Machine-learning estimates, not calculations

Task: estimate the ML-HSE06 result for the indium–chlorine complex (In_Si–Cl_i) in diamond cubic silicon (space group Fd-3m, #227).
Answer: E_b for Fermi level at the valence band maximum (energy released on pairing) 0.59 eV

Q: What does ML-predicted HSE06 give for the beryllium–vacancy complex (Be_Sn–V_Sn) in rutile tin dioxide (space group P42/mnm, #136)?
A: The E_b for (Be_Sn–V_Sn)[+1] from Be_Sn[+1] + V_Sn[0] (energy released on pairing) is 1.97 eV.